Estimated by a model fitted to DFT

According to estimated hybrid DFT (HSE06), P on Hf's site next to Se on O's site in monoclinic HfO2 (P21/c) (remark: shallow levels aren't counted) has a (+1/-1) thermodynamic transition level above the valence band edge of 4.16 eV.

At the ML-predicted hybrid DFT (HSE06) level, the Niᵢ-Ge_Si complex in c-Si shows a pairing energy (energy cost of separating the pair) for (Ge_Si–Niᵢ)× formed from Ge_Si× + Niᵢ× of -0.07 eV.

According to ML-hybrid DFT (HSE06), the Si_Ga-La_Ga complex in zinc-blende GaAs has a pairing energy (energy cost of separating the pair) for neutral pair from neutral constituents of 0.13 eV.

According to ML-predicted hybrid DFT (HSE06), interstitial F next to interstitial K in cubic BAs (F-43m) has a pairing energy (energy cost of separating the pair) for (Fᵢ–Kᵢ)× formed from Fᵢ′ + Kᵢ• of 0.91 eV.